Estimates, from a fitted model

# ML-estimated Debye temperature θ_D [K]
I1 Si1 Tb1 is 190
CsCoC2 is 200
Er1 Mn4 Sb1 is 300
Ge1 Pt1 Ta1 is 250
Ga2 Lu1 Ti3 (P6/mmm, #191) is 350
Cu0.6Sb0.24Pd0.0064Sn0.1536 is 260
Ca1 Co2 Sb2 (I4/mmm, #139) is 250
TaGaRh2 is 300